Estimates for ideal, clean interfaces

crystal & method & remark & result \\
\hline
hexagonal Ru(0001)/orthorhombic LaInO$_3$(110) junction & ML-r²SCAN+rVV10 & this method failed a lab check: work of separation & work of separation (WoS) 1.69 J/m2 \\
Pm-3m SrTl(110) on P42/mnm TaO2(110) & ML-r²SCAN+rVV10 & - & work of separation (WoS) 1.53 J/m2 \\
hexagonal CdS(0001)B/rhombohedral TlBiS$_2$(0001) junction & ML-r²SCAN+rVV10 & - & work of separation (WoS) 0.62 J/m2 \\
tetragonal SnO(001)/rhombohedral SbI$_3$(10$\bar{1}$1) junction & ML-r²SCAN+rVV10 & - & work of separation (WoS) 0.29 J/m2 \\
cementite-type Cr$_3$C(011)/Co2Si-type Ni$_2$Ge(001) junction & ML-r²SCAN+rVV10 & - & work of separation (WoS) 5.16 J/m2 \\
orthorhombic Cu$_2$SnTe$_3$(010)/chalcopyrite AgAlTe$_2$(110) junction & ML-r²SCAN+rVV10 & this method failed a lab check: work of separation & work of separation (WoS) 0.82 J/m2 \\
rhombohedral Ni$_3$C(01$\bar{1}$2)/α-Tl(10$\bar{1}$1) junction & ML-r²SCAN+rVV10 & - & work of separation (WoS) 2.38 J/m2 \\
inverse perovskite Ti$_3$AlN(110)/β-ZrMo$_2$O$_8$(001) junction & ML-r²SCAN+rVV10 & this method failed a lab check: work of separation & work of separation (WoS) 4.24 J/m2 \\
Pm-3m RuAl(110) on Fm-3m ScB12(110) & ML-r²SCAN+rVV10 & - & work of separation (WoS) 4.75 J/m2 \\
cubic SiGe(110)/orthorhombic GdScO$_3$(001) junction & ML-r²SCAN+rVV10 & - & work of separation (WoS) 1.99 J/m2 \\
hexagonal TiB$_2$(0001)/cuprite Cu$_2$O(111) junction & ML-r²SCAN+rVV10 & this method failed a lab check: work of separation & work of separation (WoS) 4.01 J/m2 \\
P63/mmc Ti2GaC(0001) on Fd-3m YIr2(111) & ML-r²SCAN+rVV10 & - & work of separation (WoS) 4.14 J/m2 \\
hexagonal SrP(10$\bar{1}$0)/cubic CsAu(110) junction & ML-r²SCAN+rVV10 & - & work of separation (WoS) 0.71 J/m2 \\
Li(110) on SrVO3(110) (cubic perovskite structure) & ML-r²SCAN+rVV10 & this method has passed no lab check, and failed one on pairs that react & interfacial cleavage energy 1.77 J/m2 \\
C11b TaNi$_2$(110)/anti-K2NiF4-type Ca$_4$P$_2$O(001) junction & ML-r²SCAN+rVV10 & this method failed a lab check: work of separation & work of separation (WoS) 1.69 J/m2 \\
γ-Ni(111)/hexagonal Y$_5$Ge$_3$(0001) junction & ML-r²SCAN+rVV10 & - & work of separation (WoS) 3.01 J/m2 \\